Crystal, Functional, Remark, Density [g/cm³]
Zn0.52Ti0.48O1.48 glass, ML-r2SCAN+rVV10, a learned potential made the glass, 4.73
Al0.75Hf0.14La0.11O1.57 glass, ML-r2SCAN+rVV10, a learned potential made the glass, 4.70
Si0.54P0.25Sr0.21O1.915 glass, ML-r2SCAN+rVV10, a learned potential made the glass, 2.83
amorphous Al71Sc24Ta5 oxide, ML-r2SCAN+rVV10, a learned potential made the glass, 3.70
non-crystalline B32Mo61Si7, ML-r2SCAN meta-GGA, a learned potential made the glass, 8.49
Ge12Se37Si40Te11 glass, ML-r2SCAN+rVV10, a learned potential made the glass, 3.74
amorphous Pb39B35Hf26 oxide, ML-r2SCAN+rVV10, a learned potential made the glass, 7.15
Ga21Ge22Se41Te16 glass, ML-r2SCAN+rVV10, a learned potential made the glass, 4.90
non-crystalline Ni62Y17Zr21, ML-r2SCAN meta-GGA, a learned potential made the glass, 7.35
B30Ge13Si11W46 glass, ML-r2SCAN meta-GGA, a learned potential made the glass, 12.77
amorphous Hf53Zr30La17 oxide, ML-r2SCAN+rVV10, a learned potential made the glass, 7.68
Hf0.92Al0.08OxNy glass (N/(N+O) = 0.07), ML-r2SCAN+rVV10, a learned potential made the glass, 9.27